Output of a DFT surrogate for real and hypothetical materials (not simulated directly).

## MgMo2O7 (magnesium dimolybdate) (P21/c), Ni_i center
ML-r2SCAN, against HSE06's band edges results
deepest defect level measured from the nearest band edge: 2.04 eV

## Sc3RhO6 (R-3), C_i center
ML-r2SCAN, against HSE06's band edges results
deepest defect level measured from the nearest band edge: 1.82 eV

## Mg3ZnS4 (P-43m), V_S center
ML-r2SCAN, against HSE06's band edges results
deepest defect level measured from the nearest band edge: 1.53 eV

## PbMnO3 (lead manganite) (R-3), H_i center
ML-r2SCAN+rVV10, against HSE06's band edges results
deepest defect level measured from the nearest band edge: 0.60 eV

## BGa7Sb8 (F-43m), H_i center
ML-r2SCAN+rVV10, against HSE06's band edges results
deepest defect level measured from the nearest band edge: 0.193 eV

## Sr3CaO4 (Pm-3m), Mn_i center
ML-r2SCAN, against HSE06's band edges results
deepest defect level measured from the nearest band edge: 1.96 eV

## Pr3VO7 (P63), Ba_Pr center
ML-r2SCAN, against HSE06's band edges results
remark: 4f levels left out
deepest defect level measured from the nearest band edge: 1.10 eV

## MgC20N2F28 (P-1), Na_Mg center
ML-r2SCAN+rVV10, against HSE06's band edges results
deepest defect level measured from the nearest band edge: 1.65 eV

## La7YP8 (F-43m), Ni on La's site
ML-r2SCAN+rVV10, against HSE06's band edges results
deepest defect level measured from the nearest band edge: 0.218 eV

## Be2SeS (Pna21), P_S center
ML-r2SCAN, against HSE06's band edges results
deepest defect level measured from the nearest band edge: 1.14 eV

## Ba2GeO4 (P21/c), interstitial Na
ML-r2SCAN, against HSE06's band edges results
deepest defect level measured from the nearest band edge: 0.97 eV

## Rb2O (rubidium oxide) (Fm-3m), F_O center
ML-r2SCAN, against HSE06's band edges results
deepest defect level measured from the nearest band edge: 0.439 eV

## KSc(CO3)2 (R-3c), B_C center
ML-r2SCAN, against HSE06's band edges results
deepest defect level measured from the nearest band edge: 2.00 eV

## GeSi7 (P-43m), Pt_i center
ML-r2SCAN, against HSE06's band edges results
deepest defect level measured from the nearest band edge: 0.316 eV

## MgCdSi2P4 (I-4), interstitial Ru
ML-r2SCAN, against HSE06's band edges results
deepest defect level measured from the nearest band edge: 0.84 eV

## SnSi2O6 (C2/c), Cu_i center
ML-r2SCAN, against HSE06's band edges results
deepest defect level measured from the nearest band edge: 1.91 eV